# Estimates from a network trained on simulations for known or invented materials

With ML-HSE06, we obtain for the (100) surface of K3U2O6(PO4) (C2/c) (from the bulk band edges) an electron affinity of 2.32 eV.
With ML-r2SCAN+rVV10 shifted to the HSE06 gap, we obtain for C6H14ZnClY2O4 (P21/m) a birefringence at long wavelengths of 0.030.
With ML-r2SCAN, we obtain for AsBaPSr2 (I4mm) a hole mass (along c) of 0.60 m_e.
With ML-r2SCAN, we obtain for AuNi3Pt6S2Zn6 (Pm) a formation energy with spin-orbit coupling of -0.37 eV/atom.